{"compound": "ClHgMgNaO2", "space_group": "P1, no. 1", "method": "ML-r2SCAN+rVV10", "electron mass (along c) [m_e]": 0.65}
{"compound": "CoVOF4", "space_group": "Fdd2", "system": "(110) surface", "method": "ML-r2SCAN+U", "estimated gap at face [eV]": 1.38}
{"compound": "CuO8SSeZn", "space_group": "P21/c, no. 14", "method": "ML-r²SCAN", "distance to the next conduction band of its spin [eV]": 0.01}
{"compound": "InLaMgPt2", "space_group": "I-4m2, no. 119", "method": "ML-r²SCAN", "rms Fermi velocity [×10⁵ m/s]": 6.41}
{"compound": "Ag2Ca2GaO8Sr", "space_group": "P-1, no. 2", "method": "ML-r²SCAN", "bulk over shear modulus": 2.42}
{"compound": "Al2O5Re", "space_group": "P4/n, no. 85", "method": "ML-r²SCAN", "electron mass (in the ab plane) [m_e]": 3.6}
{"compound": "Ca3O9Sc4", "space_group": "R-3, no. 148", "system": "at a temperature of 300 K", "method": "ML-r²SCAN", "median lifetime (heat carriers) [ps]": 5.9}
{"compound": "AsNi9Ti2", "space_group": "P4/mmm, no. 123", "method": "ML-r²SCAN", "interband ε2 (3 eV)": 20.6}